formula, symmetry, functional, remark, highest zone-center phonon [cm-1]
Mg3Cd2TeSe4, "R-3c, #167", ML-r²SCAN+rVV10, without LO-TO splitting, 294
Fe2W3O12, Pbcn, ML-r²SCANh, without LO-TO splitting, 1064
BaScON, "Pm, #6", ML-DFT (r2SCAN), without LO-TO splitting, 644
Ba2Zn3As2O2, "I4/mmm, #139", ML-DFT (r2SCAN), without LO-TO splitting, 399
RbZnAg2GeI7, "Pnma, #62", ML-r²SCAN+rVV10, without LO-TO splitting, 198
Zn2Al2S5, "R3m, #160", ML-r²SCAN+rVV10, without LO-TO splitting, 525
Mg2Nb2O7, "Cc, #9", ML-DFT (r2SCAN), without LO-TO splitting, 889
LaFeGe2O7, "P21/c, #14", ML-r²SCAN+U, without LO-TO splitting, 867
Mn3NbP2Pt3O19, "P21, #4", ML-r²SCAN+U, without LO-TO splitting, 1030
CsMnAs, "P4/nmm, #129", ML-DFT (r2SCAN), without LO-TO splitting, 216
LuNbO3, "P-1, #2", ML-DFT (r2SCAN), without LO-TO splitting, 682
Ir3MgO7, "Pm, #6", ML-r²SCAN+U, without LO-TO splitting, 719